Estimates for ideal, clean interfaces

ML-predicted r²SCAN+rVV10 gives CoAl(110) on top of Ti3AlN(110) a W_sep of 4.3 J/m^2. ML-predicted r²SCAN+rVV10 predicts that YNi2(111) on top of CaI2(0001) (remark: this method failed a lab check: work of separation) has a W_sep of 0.5 J/m^2. ML-predicted r²SCAN+rVV10 gives a Sr(001) coating on YPO4(100) (remark: this method failed a lab check: a work of adhesion's change between two substrates) a W_sep of 0.8 J/m^2. ML-predicted r²SCAN+rVV10 predicts that Os(0001) on VSi2(0001) (C40 structure) (remark: this method has passed no lab check, and failed one on pairs that react) has a W_sep of 5 J/m^2. ML-predicted r²SCAN+rVV10 predicts that P-3m1 HfS2(0001) on P4/nmm SnO(001) has a W_sep of 0.2 J/m^2. ML-predicted r²SCAN+rVV10 predicts that WSe2(0001) on top of BaBr2(001) has a W_sep of 0.3 J/m^2. ML-predicted r²SCAN+rVV10 gives Nb(100) on top of CuBr(110) (remark: this method failed a lab check: work of separation) a W_sep of 2.3 J/m^2. ML-predicted r²SCAN+rVV10 predicts that Hf(0001) on top of PdCoO2(01-15) has a W_sep of 5 J/m^2.